# Estimates from a network trained on simulations

HgLi2P4O12 [P2_1/c, monoclinic]
functional: ML-r2SCAN shifted to the HSE06 gap
birefringence at 589 nm: 0.05